hexagonal Zr2Sc2AlN3 [P63/mmc, hexagonal] by ML-DFT-r2SCAN => ρ(300 K) 38.9 micro-ohm cm
Hf2BaN [P63/mmc] by ML-DFT-r2SCAN => ρ(300 K) 44.2 micro-ohm cm
tetragonal MgRh4Al3 [P4/mmm, tetragonal] by ML-DFT-PBEsol => ρ(300 K) 3.92 micro-ohm cm
Ti2InN [P63/mmc] by ML-DFT-PBEsol => ρ(300 K) 28.9 micro-ohm cm
Sn2Te3 [P-3m1] by ML-DFT-PBEsol => ρ(300 K) 66 micro-ohm cm
tetragonal NiRhSe4 [I-42d, tetragonal] by ML-PBEsol + spin-orbit coupling => ρ(300 K) 64 micro-ohm cm
orthorhombic Hf10Mg8Cu3Si12Ni2 [Cmcm, orthorhombic] by ML-DFT-r2SCAN => ρ(300 K) 38.3 micro-ohm cm
orthorhombic Ti2Sn3Si [C2221, orthorhombic] by ML-DFT-r2SCAN => ρ(300 K) 23.9 micro-ohm cm
BaPtSn3 [I4mm] by ML-DFT-r2SCAN => ρ(300 K) 20.1 micro-ohm cm
orthorhombic YFe3Bi2RuO12 [Cmmm, orthorhombic] by ML-DFT-r2SCAN => ρ(300 K) 97 micro-ohm cm
tetragonal BaGa2Sn2 [P4/nmm, tetragonal] by ML-DFT-r2SCAN => ρ(300 K) 25.2 micro-ohm cm
Ta3V3Ir2 [Pmm2] by ML-DFT-r2SCAN => ρ(300 K) 21.2 micro-ohm cm
tetragonal La2RuPdC [P4/mmm, tetragonal] by ML-DFT-r2SCAN => ρ(300 K) 20.4 micro-ohm cm
tetragonal HoMg2Ga2 [I4/mmm, tetragonal] by ML-DFT-r2SCAN => ρ(300 K) 17.3 micro-ohm cm
hexagonal Al12Ag2Sn3W2 [P63/mmc, hexagonal] by ML-DFT-r2SCAN => ρ(300 K) 36.9 micro-ohm cm
tetragonal YZrCoSn3Pd2 [I4mm, tetragonal] by ML-PBEsol + spin-orbit coupling => ρ(300 K) 41.2 micro-ohm cm
Ca6PtAg5 [Cmmm] by ML-DFT-r2SCAN => ρ(300 K) 11.8 micro-ohm cm
orthorhombic ScTi [Pnma, orthorhombic] by ML-PBEsol + spin-orbit coupling => ρ(300 K) 132 micro-ohm cm
Ba2SrAu3 [Pnma] by ML-DFT-r2SCAN => ρ(300 K) 69 micro-ohm cm
monoclinic Mn2Ga2Ge [C2/m, monoclinic] by ML-PBEsol + spin-orbit coupling => ρ(300 K) 71 micro-ohm cm
hexagonal Tb2Ca6InAl9 [P6/mmm, hexagonal] by ML-DFT-PBEsol => ρ(300 K) 40.2 micro-ohm cm
MgNiBi [F-43m] by ML-DFT-r2SCAN => ρ(300 K) 9.6 micro-ohm cm
tetragonal Sr2CuNiBi8 [P4mm, tetragonal] by ML-DFT-r2SCAN => ρ(300 K) 58 micro-ohm cm
tetragonal Hf7Pd9 [I4/mmm, tetragonal] by ML-DFT-PBEsol => ρ(300 K) 29.7 micro-ohm cm